Machine-learning estimates for possibly hypothetical materials (not calculations):

Calculations on the MnO7Si2Sr2 (110) surface [P-42_1m] (from the bulk band edges) with ML-r2SCAN+U yield an ionization energy of 4.67 eV.
With ML-r²SCAN, we obtain for the Al2Ga2O7Pb (010) surface [C2/c] (from the bulk band edges) an ionization energy of 6.98 eV.
With ML-HSE06, we obtain for the (11-20) surface of CdZnSe2 [R3m] (from the bulk band edges) an ionization energy of 6.13 eV.
Calculations on the Cu3S4SeV (010) surface [P-1] (from the bulk band edges) with ML-r2SCAN+rVV10 yield an ionization energy of 5.65 eV.
Calculations on the MnO6P2 (010) surface [P2_1/c] (from the bulk band edges) with ML-HSE06 yield an ionization energy of 8.69 eV.
Calculations on the (010) surface of C14H11N3O5 [P-1] (from the bulk band edges) with ML-r2SCAN+U yield an ionization energy of 5.74 eV.
With ML-r²SCAN, we obtain for the BP (10-10) surface [P6_3mc] (from the bulk band edges) an ionization energy of 4.89 eV.
Calculations on the CuGaTe2 (211) surface [I-42d] (from the bulk band edges) with ML-HSE06 yield an ionization energy of 5.06 eV.
Calculations on the (011) surface of Ca4MgHgAs4 [P21] (from the bulk band edges) with ML-r2SCAN+rVV10 yield an ionization energy of 3.62 eV.
Calculations on the (102) surface of ZnBeTe2 [I-42d] (from the bulk band edges) with ML-r2SCAN+rVV10 yield an ionization energy of 5.42 eV.
Calculations on the Ca3Mg3O12Te2 (41-50) surface [R3] (from the bulk band edges) with ML-HSE06 yield an ionization energy of 7.35 eV.
Calculations on the BInMg2O5 (100) surface [P2/m] (from the bulk band edges) with ML-r²SCAN yield an ionization energy of 6.45 eV.
With ML-HSE06, we obtain for the CaMgP2Se6 (21-31) surface [R3] (from the bulk band edges) an ionization energy of 6.53 eV.
Calculations on the HfMnN3Sr (20-1) surface [P2_1/m] (from the bulk band edges) with ML-HSE06 yield an ionization energy of 3.14 eV.
Calculations on the B2FrLi5O6 (110) surface [C2/c] (from the bulk band edges) with ML-HSE06 yield an ionization energy of 4.89 eV.
Calculations on the Fr3H6Rh (110) surface [Fm-3m] (from the bulk band edges) with ML-HSE06 yield an ionization energy of 4.62 eV.
Calculations on the CaF3H (041) surface [Cmce] (from the bulk band edges) with ML-r²SCAN yield an ionization energy of 9.19 eV.
Calculations on the LiN3Zr2 (012) surface [Immm] (from the bulk band edges) with ML-HSE06 yield an ionization energy of 4.68 eV.
With ML-r²SCAN, we obtain for the (100) surface of ScHfWO6 [P42nm] (from the bulk band edges) an ionization energy of 6.14 eV.
Calculations on the AlBiO5Si (100) surface [P2_1/c] (from the bulk band edges) with ML-r²SCAN yield an ionization energy of 6.78 eV.
Calculations on the RuS2 (211) surface [Pa-3] (from the bulk band edges) with ML-HSE06 yield an ionization energy of 6.33 eV.
Calculations on the (210) surface of Pb2MgWO6 [Pa-3] (from the bulk band edges) with ML-r²SCAN yield an ionization energy of 6.42 eV.
Calculations on the Bi3In5Se12 (20-1) surface [C2/m] (from the bulk band edges) with ML-r²SCAN yield an ionization energy of 5.86 eV.
With ML-r2SCAN+rVV10, we obtain for the (111) surface of Ca2SiSe4 [Pnma] (from the bulk band edges) an ionization energy of 5.99 eV.